Machine-learning estimates, not calculations

1. ZrTe(10-11) grown on AlGaN2(100) [wurtzite (11-20)]: ML-predicted r2SCAN+rVV10 (remark: this method failed a lab check: work of separation) interfacial work of separation 1.9 J/m²
2. Fe3Al2Si4(010) grown on Cs2PtCl6(110): ML-predicted r2SCAN+rVV10 (remark: this method failed a lab check: work of separation) interfacial work of separation 1.54 J/m²
3. cubic GeTe(110) grown on Sr2GeSe4(100): ML-predicted r2SCAN+rVV10 interfacial work of separation 0.5 J/m²
4. P63/mmc Zn(0001) on Fd-3m Pd13Te3(111): ML-predicted r2SCAN+rVV10 interfacial work of separation 2.93 J/m²
5. monoclinic Al2O3(100) grown on TlErS2(0001): ML-predicted r2SCAN+rVV10 interfacial work of separation 0.21 J/m²
6. P-6m2 WC(10-10) on I4/mcm Mo5Ge3(110): ML-predicted r2SCAN+rVV10 interfacial work of separation 4.33 J/m²
7. Y(0001) in contact with N-terminated Ti3AlN(111): ML-predicted r2SCAN+rVV10 (remark: this method has passed no lab check, and failed one on pairs that react) interfacial work of separation 3.11 J/m²
8. PdCu3(110) grown on V2GaC(0001): ML-predicted r2SCAN+rVV10 interfacial work of separation 4.33 J/m²
9. Pm-3m TbZn(110) on I4/mcm Hf2Si(101): ML-predicted r2SCAN+rVV10 interfacial work of separation 2.74 J/m²
10. I41/amd Sn(110) on I41/amd ZrSiO4(100): ML-predicted r2SCAN+rVV10 (remark: this method failed a lab check: work of separation) interfacial work of separation 0.59 J/m²
11. Ti3Ge(110) grown on LuIr2(110): ML-predicted r2SCAN+rVV10 interfacial work of separation 4.41 J/m²
12. NbAu2(10-11) grown on CoSn2(101): ML-predicted r2SCAN+rVV10 interfacial work of separation 2.21 J/m²